Estimates, from a fitted model

For each compound: ML-estimated elastic constant C12 [GPa]; ML-estimated volume per atom [Å³]
CaRb2F4 17.8 19.65
MnGaCu2 102 13.18
CrCu 79 12.59
K4Pd3Cl10 (#122) 9.2 27.2
Cs2OsI6 9.2 41.4
NaCl0.25I0.75O3 17.9 15.44
Pd0.28Ni0.72 151 12.13
MoNbTa 163 17.21
Mo5P3 171 14.15
HoZr3 54 24.7
V2SiO7 36.9 13.22
calcium phosphide 31.6 27.0
ZnNb2Pb3O9 (#221) 86 13.48
antimony nitride 29.3 16.86
iron trialuminide 64 14.74
Nb0.45Mo0.55 148 16.55
FeCoPd 132 12.83
YbAsS4 11.9 23.3
LaO6 29.6 14.86
Y0.05Fe0.95I3O9 24.9 14.58
Cd2Si3O8 102 10.70
Ga9S14 20.0 21.4
Fe0.47Ni0.53 117 11.46
BaTeN2O8 24.6 14.49